Estimates, from a fitted model

Table. ML-estimated forbidden gap [eV].
Ag2Ga2GeS6 | 2.7
Zn0.2Ga0.8Sb0.95Te0.05 | 0.73
Sn2SbS1.3Se0.7F3 | 2.1
P2PdO7 | 2.1
Pr3W0.6Te0.4O6Cl3 [P6_3/m] | 3.4
Na2Ba0.1Sr0.9GeS4 | 3.8
Ge0.9Sn0.1O2 | 4.4
EuCl0.6I1.4 [P2_1/c] | 3.0